Estimates for ideal, clean interfaces

| Crystal | Method | Remark | Interfacial work of separation [J/m²] |
|---|---|---|---|
| rhombohedral NiS(11$\bar{2}$0) on tetragonal Pd$_{4}$S(100) | estimated r2SCAN+rVV10 | - | 2.21 |
| P4/mmm BaNb7O9(001) on F-43m ZnTe(110) | estimated r2SCAN+rVV10 | this method failed a lab check: work of separation | 0.58 |
| Fm-3m VN(100) on P-3m1 ZrTe2(0001) | estimated r2SCAN+rVV10 | - | 0.71 |
| cubic ThO$_{2}$(110) on rhombohedral KErS$_{2}$(10$\bar{1}$4) | estimated r2SCAN+rVV10 | - | 1.08 |
| P63mc CdS(11-20) on Pnma P2O5(100) | estimated r2SCAN+rVV10 | - | 0.14 |
| Pbcn V2C(010) on P213 PdGa(110) | estimated r2SCAN+rVV10 | - | 3.51 |
| cubic ZrIr$_{3}$(111) on Co2Si-type Ni$_{2}$Ge(001) | estimated r2SCAN+rVV10 | - | 4.33 |
| hexagonal NbN(10$\bar{1}$2) on B32 LiGa(110) | estimated r2SCAN+rVV10 | - | 3 |
| cubic NiAl(110) on cubic InP(111)B | estimated r2SCAN+rVV10 | this method failed a lab check: work of separation | 1.85 |
| Im-3m Li(111) on P63/mmc Ru(10-11) | estimated r2SCAN+rVV10 | - | 2.89 |
| Fm-3m Mg2Si(110) on P42/m PdS(101) | estimated r2SCAN+rVV10 | - | 1.85 |
| Pm-3m ZrRu(100) on P63/mmc Nb2AlC(10-10) | estimated r2SCAN+rVV10 | - | 3.07 |
| Bi(0001) bonded to BN(110) (zinc blende type) | estimated r2SCAN+rVV10 | this method failed its lab check | 0.45 |
| I41/amd Zr9S2(001) on P63/mmc Tc(0001) | estimated r2SCAN+rVV10 | - | 4.19 |
| Fm-3m ErSb(100) on Fm-3m TiN(100) | estimated r2SCAN+rVV10 | - | 1.18 |
| delafossite PtCoO$_{2}$(0001) on hexagonal Zr(10$\bar{1}$1) | estimated r2SCAN+rVV10 | - | 7 |
| Ga(010) bonded to cubic perovskite-type SrVO$_{3}$(110) | estimated r2SCAN+rVV10 | this method has passed no lab check, and failed one on pairs that react | 0.99 |
| I4/mcm Zr2Ni(110) on P4/mmm FePt(101) | estimated r2SCAN+rVV10 | - | 4.27 |
| bcc Cs(100) on orthorhombic CuTe(001) | estimated r2SCAN+rVV10 | - | 0.87 |
| I41/amd YSi2(001) on Pm-3m NbIr3(100) | estimated r2SCAN+rVV10 | - | 6.53 |
| hexagonal Sm(0001) on cubic ThN(100) | estimated r2SCAN+rVV10 | - | 2.17 |
| hexagonal ZrNi$_{3}$(10$\bar{1}$0) on hexagonal Re(10$\bar{1}$0) | estimated r2SCAN+rVV10 | - | 5.76 |
| tetragonal ZnP$_{2}$(001) on orthorhombic Ca$_{2}$SiO$_{4}$(100) | estimated r2SCAN+rVV10 | - | 0.96 |
| orthorhombic Nb$_{2}$B$_{3}$(010) on monoclinic MoO$_{2}$(100) | estimated r2SCAN+rVV10 | - | 2.84 |
| rhombohedral RbPrSe$_{2}$(10$\bar{1}$4) on rhombohedral NdAlO$_{3}$(10$\bar{1}$4) | estimated r2SCAN+rVV10 | - | 0.79 |
| P4132 Mo3Al2C(110) on Pnma Rb2ZnCl4(001) | estimated r2SCAN+rVV10 | this method failed a lab check: work of separation | 0.71 |
| cubic TmAu(100) on B2 NdCd(100) | estimated r2SCAN+rVV10 | - | 2.65 |
| orthorhombic IrGe(101) on hexagonal TaB$_{2}$(0001) | estimated r2SCAN+rVV10 | - | 4.72 |
| tetragonal Ta$_{2}$B(001) on monoclinic CuAl(001) | estimated r2SCAN+rVV10 | - | 3.91 |
| Pm-3m ScAl3(110) on P4/nmm LaCuOSe(102) | estimated r2SCAN+rVV10 | this method failed a lab check: work of separation | 1.55 |
| CrSi2-type NbGe$_{2}$(0001) on hexagonal Ta$_{5}$N$_{6}$(0001) | estimated r2SCAN+rVV10 | - | 2.96 |
| hexagonal HfB$_{2}$(0001) on body-centered cubic K(100) | estimated r2SCAN+rVV10 | - | 1.19 |